Task: estimate the ML-r²SCAN result for glassy 80.2SiO2-16.3Ta2O5-3.5TiO2 (mol%) (remark: a learned potential made the glass).
Answer: predicted E_gap (incl. tail states) 4.0 eV

Q: What does ML-r²SCAN give for orthorhombic MgNi2In2 (space group Pmmn, orthorhombic)?
A: The G-modulus is 40 GPa.

Task: estimate the ML-r²SCAN+U result for orthorhombic BaMn2VO5 (space group Immm, orthorhombic).
Answer: effective mass of electrons 2.4 m₀

Task: estimate the ML-r²SCAN result for rhombohedral BaHf(AlO3)2 (space group R-3, rhombohedral).
Answer: effective mass of electrons 0.7 m₀

Task: estimate the ML-r²SCAN result for TaTl on a HfSiO4 substrate (remark: a learned potential made the glass; this method failed a lab check).
Answer: effective metal work function 4.2 eV

Q: What does ML-r²SCAN+rVV10 give for hexagonal SrPdSb (space group P-6m2, hexagonal) (remark: without LO-TO splitting)?
A: The highest phonon wavenumber at q = 0 (without LO–TO splitting) is 184 cm^-1.

Q: What does ML-r²SCAN give for Ta3Mn on a HfO2 substrate, with 7 O/nm² at the interface (remark: a learned potential made the glass)?
A: The work per unit area to separate the interface without relaxation is 3.1 J/m2.

Q: What does ML-r²SCAN give for a (10-4)-oriented monoclinic MgAg6Al3 surface (space group P21/m, monoclinic)?
A: The workfunction is 4.4 eV.

Task: estimate the ML model of a dielectric-dependent hybrid with spin–orbit coupling result for the PbTiO3/K0.5Ag0.5Nb0.5Sb0.5O3 heterojunction (substrate: SrTiO3(001)) (remark: this method failed a lab check).
Answer: band offset VBM(PbTiO3) − VBM(K0.5Ag0.5Nb0.5Sb0.5O3) 1.1 eV

Task: estimate the ML-r²SCAN result for triclinic SrAg2Sb2 (space group P1, triclinic).
Answer: G-modulus 17 GPa

Q: What does ML-r²SCAN give for orthorhombic Ta4Fe8Co3Rh (space group Pmm2, orthorhombic)?
A: The K_0 is 202 GPa.

Task: estimate the ML-r²SCAN+rVV10 with HSE06 band edges result for Cd(0001) on SiO2(110) (rutile structure).
Answer: Schottky barrier Φ_n 2.5 eV

Q: What does ML-r²SCAN+U give for a (130)-oriented surface of orthorhombic MoO(OH) (space group Pmn21, orthorhombic)?
A: The γ_surf is 1.3 J/m2.

Q: What does ML-GGA-PBEsol give for a (100)-oriented orthorhombic CaLaAg3Au3Se5 surface (space group Cmcm, orthorhombic)?
A: The γ_surf is 0.5 J/m2.

Task: estimate the ML-r²SCAN+rVV10 result for 1L SnS on a W(110) electrode.
Answer: energy per unit area to separate the interface into unrelaxed slabs 3.8 J/m2

Q: What does ML-r²SCAN on a learned potential's paths give for B vacancy (V_B) diffusion in tetragonal Nb2Li5GaB2 (space group P4/mbm, tetragonal) (path: the easiest)?
A: The diffusion barrier is 2.4 eV.

Q: What does ML-HSEsol give for monoclinic Cu2HgBiTe2Se2 (space group C2, monoclinic)?
A: The enthalpy of formation is -0.2 eV/atom.

Q: What does ML-r²SCAN+rVV10 give for amorphous Ge11Al12Ta77 (remark: a learned potential made the glass)?
A: The formation energy relative to the pure elements is 0.0 eV/atom.

Task: estimate the ML-r²SCAN result for a neutral vacancy on the Te sublattice in monoclinic CaLaFeTiTe6 (space group P21, monoclinic) (Te-rich).
Answer: E_form 1.4 eV

Q: What does ML-r²SCAN give for a neutral vacancy on the O sublattice in triclinic Ba2As2O7 (space group P-1, triclinic) (O-rich)?
A: The E_form is 2.0 eV.

Q: What does ML-RPBE give for the (010) surface of Th2Zr2Nb2N7 (space group Cmm2)?
A: The *OH adsorption energy ΔE from RPBE is -1.8 eV.

Task: estimate the ML-r²SCAN+rVV10 result for PbI2(0001) (P63mc) grown on Sr3As4(110) (Fdd2) (remark: this method failed a lab check).
Answer: work of separation per unit area 0.3 J/m2

Task: estimate the ML-r²SCAN+rVV10 with HSE06 band edges result for 1L SnS on a Pd(100) electrode (remark: this method failed a lab check).
Answer: Schottky barrier Φ_n 0.8 eV

Q: What does ML-HSE give for a (131)-oriented monoclinic Ra2Ti4O9F2 surface (space group C2/m, monoclinic) (from the bulk band edges)?
A: The ionization potential (IP) is 7.0 eV.

Q: What does ML-r²SCAN+rVV10 give for orthorhombic Ag2CaSn2Br8 (space group Pnn2, orthorhombic)?
A: The G-modulus is 6 GPa.

Q: What does ML-r²SCAN with HSE06 band edges give for CaAu5 deposited on Si(001), with As segregation (remark: this method failed a lab check)?
A: The Schottky barrier Φ_n is 0.3 eV.

Q: What does ML-r²SCAN give for a neutral Te vacancy in Zn8TeSe2S5 (space group P-42m) (Te-rich)?
A: The E_form is 2.9 eV.

Task: estimate the ML-r²SCAN+rVV10 with HSE06 band edges result for N at the O position in monoclinic Bi(HSeO3)(SeO3) (space group Cc, monoclinic) (defect formation energy minimized over growth conditions) (remark: further charges may be stable).
Answer: formation energy for E_F in the middle of the band gap 3.0 eV

Task: estimate the ML-r²SCAN result for LaBa on amorphous HfO2 (remark: a learned potential made the glass; this method failed a lab check).
Answer: effective metal work function 3.2 eV

Task: estimate the ML-r²SCAN result for a dilute solid solution of antimony in Pd.
Answer: solution enthalpy referenced to the pure solute element -1.7 eV

Q: What does ML-r²SCAN give for hexagonal Y4NiTe12 (space group P-6m2, hexagonal)?
A: The Drude plasma energy ħΩ_p is 4.2 eV.

Task: estimate the ML-HSE result for amorphous Ga7As9Se84 (remark: a learned potential made the glass).
Answer: predicted energy gap excluding band tails 2.0 eV